crystal, symmetry, functional, B0 [GPa]
B2AsP, Pmc2_1, ML-r²SCAN+rVV10, 158
La5ZrPBr5, P-31m, ML-r²SCAN+rVV10, 35.0
ScMn3Pt4Au8, P4/mmm, ML-r²SCAN, 163
Ca4Mn9In3C7, R3m, ML-r²SCAN, 84
Ta2Ti4Mn3Ir, P-4m2, ML-PBEsol, 210
Sr2SnO4, P2_1/c, ML-r²SCAN, 90
CdTl2SnAs4, P2/m, ML-r²SCAN+rVV10, 59
Au2In8Ga, P4/mmm, ML-r²SCAN, 55
KBa9Na2V3O15, Pna21, ML-r²SCAN+U, 66
TiSn3O8, Pmm2, ML-r²SCAN, 212
Sr2NdBe6Bi2IO12, P4/mmm, ML-r²SCAN+U, 108
Li3Ca3SbN2, Imm2, ML-r²SCAN+rVV10, 57
BaCoSi2, Pmmn, ML-r²SCAN, 70
Er2LuC2, P3m1, ML-r²SCAN, 77
Ba3Sr2Eu5F20, P-1, ML-r²SCAN, 66
Hg2Be2Ni7ScAl12O36, P1, ML-r²SCAN, 209